Machine-learning estimates, not calculations

1. 2H-WSe2 [P63/mmc], La at a W site next to substitutional O on the Se sublattice: ML-estimated HSE06 binding energy of the pair in charge state +1 1.03 eV
2. zinc-blende AlAs, Be substituting for Al and the Se-on-As substitution side by side: surrogate HSE06 binding energy with the Fermi level at mid-gap 0.6 eV
3. anatase TiO2 [I41/amd], nearest-neighbour configuration of a single Nb atom replacing Ti and P on the Ti sublattice: ML-estimated HSE06 binding energy of the 0 complex 0.2 eV
4. zinc-blende InP, Ga_P-H_i pair: estimated HSE06 binding energy (positive if they attract) (Ga_P(-2) + H_i(+1) → Ga_P–H_i(-1)) 1.37 eV
5. wurtzite ZnO, Li on Zn's site next to interstitial N: estimated HSE06 binding energy (positive if they attract) (between neutral defects) 2.28 eV
6. zinc-blende CdTe, Cl-on-Te substitution next to O at a site normally held by Te: ML-predicted HSE06 binding energy with the Fermi level at the valence band's top 0.2 eV
7. α-quartz SiO2, first-neighbour pair formed by the Nb_Si substitutional defect and a single F interstitial: estimated HSE06 complex binding energy with E_F at mid-gap 2.06 eV
8. rutile SnO2, F_O-Cu_i pair: surrogate HSE06 pair binding energy at total charge +2 -0.22 eV
9. monoclinic HfO2, Be on Hf's site next to interstitial O: ML-HSE06 neutral-state association energy 1.93 eV
10. In0.5Ga0.5As, with In and Ga in alternate (001) planes (the real alloy is mostly random), Al on In's site next to Mn on Ga's site: ML-predicted HSE06 complex binding energy for total charge 0 0.02 eV
11. α-Al2O3, nearest-neighbor pair of substitutional phosphorus on the oxygen sublattice and beryllium in place of one aluminum atom: ML-HSE06 defect-pair binding energy for Be_Al(-1) + P_O(0) → Be_Al–P_O(-1) 0.59 eV
12. wurtzite BeO, K on Be's site next to interstitial Li: surrogate HSE06 binding energy for all-neutral constituents 8.06 eV
13. beta-Si3N4, complex of a P atom occupying a N site and a H interstitial: surrogate HSE06 binding energy (positive if they attract) (P_N(0) + H_i(+1) → P_N–H_i(+1)) 0.4 eV
14. tetragonal SrTiO3, Cd_Ti-Mg_Ti pair: surrogate HSE06 energy gain upon Cd_Ti(-2) + Mg_Ti(-2) → Cd_Ti–Mg_Ti(-4) -0.31 eV
15. β-Ga2O3 [C2/m], Fe_Ga substitutional defect immediately neighbouring a single Mn atom replacing Ga: ML-HSE06 binding energy (positive if they attract) (Fe_Ga(0) + Mn_Ga(-1) → Fe_Ga–Mn_Ga(-1)) 0.1 eV
16. tetragonal GeO2, P on the O site paired with a Cr atom at an interstitial site: estimated HSE06 charge-conserving binding energy for P_O(+1) + Cr_i(+3) → P_O–Cr_i(+4) 0.25 eV